Surrogate-model predictions for known or invented materials (not simulated directly):

- Fe57Si18B18Ni7 glass: ML-r²SCAN (remark: a learned potential made the glass; the modulus is about 15% above a fully relaxed glass's) tensile modulus 177 GPa